Properties predicted by machine learning for known or invented materials (not first-principles results):

ML-r²SCAN+rVV10 gives YSr2Sb3Te8 (space group C2/m) (at 300 K) an isotopically pure lattice thermal conductivity of 1.07 W/(m K).
ML-r²SCAN+rVV10 predicts that EuAl2S4 (space group Cccm) (at 300 K) has an isotopically pure lattice thermal conductivity of 4.1 W/(m K).
ML-r²SCAN+rVV10 predicts that ordered MgSe0.5S0.5 (space group R3m) has a mean lattice thermal conductivity with one isotope of each element at 300 K by the Boltzmann equation in r2SCAN of 20.5 W/(m K).
ML-r²SCAN+U gives LiFeSe4O10 (space group Pnc2) (at 300 K) an isotopically pure lattice thermal conductivity of 2.03 W/(m K).
ML-r2SCAN predicts that Mo2CaO4 (space group P-1) (temperature: 300) has a mean lattice thermal conductivity with one isotope of each element at 300 K by the Boltzmann equation in r2SCAN of 16.9 W/(m K).
ML-r²SCAN+rVV10 gives MgGeN2 (space group P41212) a mean lattice thermal conductivity with one isotope of each element at 300 K by the Boltzmann equation in r2SCAN of 52 W/(m K).
ML-r²SCAN+rVV10 predicts that ordered MoSe1.5S0.5 (space group P-6m2) (at 300 K) has an isotopically pure lattice thermal conductivity of 47 W/(m K).
ML-r²SCAN+U predicts that TiV2O4 (space group Fd-3m) (at 300 K) has an isotopically pure lattice thermal conductivity of 31.2 W/(m K).
ML-r2SCAN gives Ti2RaO5 (space group C2/m) a mean lattice thermal conductivity with one isotope of each element at 300 K by the Boltzmann equation in r2SCAN of 2.92 W/(m K).
ML-r²SCAN+rVV10 predicts that MgSr7P16S48 (space group Pmm2) (at 300 K) has an isotopically pure lattice thermal conductivity of 0.53 W/(m K).
ML-r2SCAN predicts that AlTmCo2Te2S2 (space group C2) has a mean lattice thermal conductivity with one isotope of each element at 300 K by the Boltzmann equation in r2SCAN of 1.92 W/(m K).
ML-r²SCAN+U gives ordered Mg0.25Zn0.75CoF4 (space group P-3m1) (at 300 K) an isotopically pure lattice thermal conductivity of 5.4 W/(m K).
ML-r2SCAN predicts that ZnCaOS (space group P63mc) (at 300 K) has an isotopically pure lattice thermal conductivity of 7.0 W/(m K).
ML-r²SCAN+rVV10 gives AgSr2O5 (space group C2/c) (at 300 K) an isotopically pure lattice thermal conductivity of 3.5 W/(m K).
ML-r²SCAN+rVV10 predicts that ordered Mn2GeBr4.5Cl1.5 (space group C2/m) (at 300 K) has an isotopically pure lattice thermal conductivity of 0.92 W/(m K).
ML-r²SCAN+rVV10 predicts that Ag3Gd2CsSe5 (space group Cmcm) (at 300 K) has an isotopically pure lattice thermal conductivity of 0.90 W/(m K).
ML-r²SCAN+rVV10 gives Al12Mg3B4Te21S6 (space group P-3m1) (at 300 K) an isotopically pure lattice thermal conductivity of 2.96 W/(m K).
ML-r2SCAN gives Mg2InTe5Al (space group P2/m) (temperature: 300) a mean lattice thermal conductivity with one isotope of each element at 300 K by the Boltzmann equation in r2SCAN of 1.44 W/(m K).
ML-r2SCAN predicts that Al8GaP7 (space group F-43m) has a mean lattice thermal conductivity with one isotope of each element at 300 K by the Boltzmann equation in r2SCAN of 34 W/(m K).
ML-r2SCAN gives VCaCsS4 (space group P21/m) (temperature: 300) a mean lattice thermal conductivity with one isotope of each element at 300 K by the Boltzmann equation in r2SCAN of 0.63 W/(m K).
ML-r2SCAN gives GaScBa2S5 (space group P21) (at 300 K) an isotopically pure lattice thermal conductivity of 1.61 W/(m K).
ML-r²SCAN+rVV10 gives HfP4S12 (space group I41/a) a mean lattice thermal conductivity with one isotope of each element at 300 K by the Boltzmann equation in r2SCAN of 0.64 W/(m K).
ML-r²SCAN+rVV10 gives Ga4MgAs2S4 (space group I-42d) (at 300 K) an isotopically pure lattice thermal conductivity of 14.5 W/(m K).
ML-r2SCAN gives Sn2GeS4 (space group Pnma) (at 300 K) an isotopically pure lattice thermal conductivity of 0.92 W/(m K).
ML-r2SCAN predicts that YLa3O6 (space group Cmc21) (at 300 K) has an isotopically pure lattice thermal conductivity of 3.11 W/(m K).
ML-r2SCAN gives Bi2HoO4Cl (space group P4/mmm) (at 300 K) an isotopically pure lattice thermal conductivity of 6.7 W/(m K).
ML-r2SCAN gives HfY2O5 (space group C2/c) (at 300 K) an isotopically pure lattice thermal conductivity of 3.5 W/(m K).
ML-r2SCAN predicts that SnSb2O6 (space group P-31m) (at 300 K) has an isotopically pure lattice thermal conductivity of 6.1 W/(m K).
ML-r²SCAN+rVV10 predicts that TiBr2 (space group R3m) has a mean lattice thermal conductivity with one isotope of each element at 300 K by the Boltzmann equation in r2SCAN of 10.3 W/(m K).
ML-r²SCAN+rVV10 predicts that Zn4Sr8TeS3O24 (space group Pccm) (at 300 K) has an isotopically pure lattice thermal conductivity of 1.27 W/(m K).
ML-r2SCAN predicts that MgLi6Br8 (space group Fm-3m) (at 300 K) has an isotopically pure lattice thermal conductivity of 1.04 W/(m K).
ML-r²SCAN+D4 gives PbCaCl4 (space group C2/m) (temperature: 300) a mean lattice thermal conductivity with one isotope of each element at 300 K by the Boltzmann equation in r2SCAN of 1.33 W/(m K).